# Neural-network predictions for real and hypothetical materials

Formula & Symmetry & System & Functional & Remark & Result \\
\hline
monolayer MoSi2N4 on Sb(01-12) & - & - & ML-r2SCAN+rVV10 & - & energy per unit area to separate the interface into unrelaxed slabs 0.3 J m-2 \\
Cd0.25Mg0.75Se0.75Te0.25/HgMgSe (Hg content 25%) heterostructure, (110) orientation, at the in-plane lattice constant of GaSb & - & - & ML-HSE06 with spin–orbit coupling & this method failed a lab check & valence band offset Ev(first layer) − Ev(second layer) 0.2 eV \\
WSSe monolayer (S side down)/Zn(10-10) interface & - & - & ML-r2SCAN+rVV10 with HSE06 band edges & this method failed a lab check & barrier height ΦBn 0.5 eV \\
Au(110) [Fm-3m]/CaWO4(001) [I41/a] interface & - & - & ML-r2SCAN+rVV10 with HSE06 band edges & this method failed a lab check & barrier height ΦBn 1.5 eV \\
InGaP (In content 50%)/InAs heterostructure, (001) orientation, at the in-plane lattice constant of GaAs & - & - & ML-HSE06 with spin–orbit coupling & this method failed a lab check & valence band offset Ev(first layer) − Ev(second layer) -0.8 eV \\
Ir(001) on Al-ended V2AlC(0001) (211 MAX structure) & - & - & ML-r2SCAN+rVV10 & this method failed a lab check & work of interfacial separation per unit area 5.5 J m-2 \\
YI3(0001) [R-3]/Sb2Te3(0001) [R-3m] heterojunction & - & - & ML-r2SCAN+rVV10 with HSE06 band edges & - & valence band offset Ev(film) − Ev(substrate) -2.1 eV \\
RbB5C & Ccc2 & at 300 K & ML-r2SCAN & - & monoisotopic lattice thermal conductivity 38 W/mK \\
scandium(III) sulfide (Sc2S3) & Cmc21 & temperature: 300 & ML-r2SCAN & - & isotopically pure average lattice thermal conductivity at room temperature (r2SCAN, BTE) 5 W/mK \\
Sn16Zn15NbAs24N8 & P1 & - & ML-r2SCAN & - & formation energy from the elements -0.1 eV atom⁻¹ \\
Ni2ZnGe2O7 & Pmc21 & - & ML-r2SCAN & - & isotopically pure average lattice thermal conductivity at room temperature (r2SCAN, BTE) 11 W/mK \\
Ti2Na6Se7 & C2/c & - & ML-r2SCAN+rVV10 & - & hole effective mass 2.5 mₑ \\
antimonene monolayer/Ir(100) interface & - & - & ML-r2SCAN+rVV10 & - & energy per unit area to separate the interface into unrelaxed slabs 2.5 J m-2 \\
PtZrSi & F-43m & v_Zr & ML-r2SCAN with HSE06 band edges & further charges may be stable & trap level Et − Ev (0/-) 0.6 eV \\
MgBe2S3 & Cc & Mg on Be's site & ML-r2SCAN with HSE06 band edges & further charges may be stable & trap level Et − Ev (+/0) 0.0 eV \\
TiAl3 contact to Si(100) & - & - & ML-r2SCAN & - & energy per unit interface area 1.1 J m-2 \\
SnMg2GeP4 & I-4 & Al_Ge & ML-r2SCAN with HSE06 band edges & further charges may be stable & trap level Et − Ev (0/-) 0.2 eV \\
niobium gallium carbide (Nb2GaC) & P63/mmc & - & ML-r2SCAN & - & bulk modulus 189 GPa \\
SnGe2O4 & Pbam & - & ML-r2SCAN & - & r2SCAN-calculated ε_inf 4.6 \\
YAl0.5In0.5O3/BaSnO3 heterostructure, (001) orientation, at the in-plane lattice constant of SrZr0.5Sn0.5O3 & - & - & an ML model of a dielectric-dependent hybrid with spin–orbit coupling & this method failed a lab check & conduction band offset Ec(second layer) − Ec(first layer) -3.0 eV \\
CoAl contact to CdTe(110) & - & - & ML-r2SCAN & - & energy per unit interface area 1.4 J m-2 \\
BiAgBaSe3 & Cmcm & - & ML-HSE06 & - & estimated VBM–CBM gap 1.3 eV \\
magnesium sulfide (MgS) & R3m & Co_Mg & ML-r2SCAN with HSE06 band edges & further charges may be stable & trap level Et − Ev (0/-) 3.8 eV \\
ZnPd & Pnma & (011) slab & ML-RPBE & - & surface energy γ 0.9 J m-2 \\